Estimates, from a fitted model

Tl3Ta2AsS11 (#9)    ML-estimated bandgap    1.99 eV

sodium potassium fluoride (Na0.6K0.4F) | ML-estimated high-frequency permittivity | 1.80

Lab notebook, p. 12: NaInS1.48Te0.52 [R-3m], ML-estimated coefficient of thermal conductivity = 1.4 W/(m K)

Cs0.02K0.98AgPtF6 is characterized by an ML-estimated volume per atom of 16.50 Å³.

Regarding SbBrO, its ML-estimated band gap energy is 3.32 eV.

Note that the room-temperature ML-estimated direct gap E_g^d of Mn1.84Cd0.16Ga2S5 (P-3m1) is 1.16 electron volts.

The ML-estimated lattice parameter a of Fe2(TeO3)3 (#176) is roughly 9.83 Å.

ML-estimated volume per atom V₀ of Y5Ti2ZnS5O7 is 16.23 Å^3 at RT.